| crystal | symmetry | system | functional | cutoff frequency for 50% of the phonon heat transport [cm⁻¹] |
|---|---|---|---|---|
| praseodymium oxytelluride (Pr2O2Te) | #139 | at 300 K | ML-DFT-r2SCAN | 76.4 |